Estimates, from a fitted model

Columns: ML-estimated shear modulus [GPa]; ML-estimated mean atomic volume [Å³]; ML-estimated highest Raman-active frequency [cm⁻¹]
CaH₃Li: 52 9.83 1117
F: 3.52 15.15 1108
CdRuF₆: 15.4 14.02 619
Mn3Ni3Sb2P: 53 15.47 328
Tb₀.₈Ho₀.₂: 22.7 31.5 127
W₀.₈N₀.₂: 137 13.40 552
Li4MnO3: 54 9.48 658
Gd₂CuAl₂O₇: 84 11.29 778
S₀.₉₅Te₀.₀₅: 6.5 26.1 500
Ta₁₁P₅ (P1): 116 15.68 422
SrNi₂Sb₂: 27.2 20.9 209
Ba0.92Ni4Sb7.98Sn4.02 (Im-3): 43.3 23.6 206
TiGa2: 70 15.83 278
Nb₃NiAs₃: 79 16.67 323
PrGaPd₄: 43.9 17.26 248
BaHf3Ru3: 43.5 20.6 244
Mn₂AlC: 93 11.31 652
Y₃GaRh₀.₉Ir₀.₁: 29.9 24.4 206
Sc₄ZnFe₂S₉: 30.9 20.2 394
MnAlAg₂: 33.5 16.26 233
Ba3Ag2F8: 17.3 18.28 383
HoMgGe: 52 21.9 284
Mo₅OP₂: 103 13.63 555
Mg₂Ge₀.₄Sn₀.₆: 38.0 24.1 244